Surrogate-model predictions

Formula	Symmetry	System	Method	Remark	Result
monoclinic hafnium(IV) oxide	P2₁/c, #14	Fe_Hf-Nb_Hf pair	surrogate HSE	-	association energy (Fermi level at the conduction band minimum, positive means attraction) -0.33 eV
tetragonal strontium titanium trioxide	I4/mcm, #140	Zn_Sr-V_Sr pair	estimated HSE	shallow levels aren't counted	charge-state transition level (0/2-) under the CBM 2.7 eV
rutile tin(IV) oxide	-	Zr_Sn-Snᵢ pair	ML-predicted HSE	-	association energy (Fermi level at the valence band maximum, positive means attraction) 0.71 eV
wurtzite beryllium monoxide	-	Hf_Be-V_Be pair	ML-predicted HSE	shallow levels aren't counted	charge-state transition level (+/0) referenced to the VBM 1.45 eV